Estimates for ideal, clean interfaces

## TiGe₂(010)/Cu(100) interface
ML-estimated r2SCAN+rVV10 results
work of separation per unit area: 2.5 J/m^2